According to ML-r2SCAN, CrB on Si(111), with segregated Ba has a specific interface energy γ<sub>i</sub> of 1.5 J/m2.